Learned estimates of DFT results (not simulated directly)

We ran ML-r2SCAN+rVV10 on amorphous Al56Cu35Si9 oxide (remark: a learned potential made the glass) and found that its elastic modulus (E) is 119 GPa. When amorphous Si70W25B5 oxide is calculated with ML-r2SCAN+rVV10 (remark: a learned potential made the glass), the elastic modulus (E) is 48.8 GPa.